Approximate values from a learned model (not first-principles results)

ML-r2SCAN+U run on FeLaGe2O7 in P3121, no. 152 (remark: without LO-TO splitting) finished: highest optical phonon frequency at Γ = 857 1/cm